# Values estimated by a neural network (not calculations)

Calculations on tetragonal Al₂Ru₃Ti (P4/mmm, #123) with ML-DFT (r2SCAN) yield an interband ε2 (1.25 eV) of 6.3.
With ML-r2SCAN+rVV10, we obtain for Hf3Al2Ag2Bi2S13 (Imma) an elastic constant (C11) of 111 GPa.